ML estimates for real and hypothetical materials (not calculations)

crystal  space group  method  result
Sc4Cu5HgRh2  P4/mmm  ML-r²SCAN  plasma frequency 4.01 eV
hexagonal YFe5B3Rh2  P6/mmm  ML-r2SCAN, from the Fermi surface  mean plasma frequency 3.11 eV